Surrogate-model predictions

At the ML-predicted r²SCAN+rVV10 level, a film of trigonal Ag₂F(101̄0) on tetragonal Zr₃GeO₈(101) (remark: this method failed a lab check: work of separation) shows a work of separation of 1.6 J/m².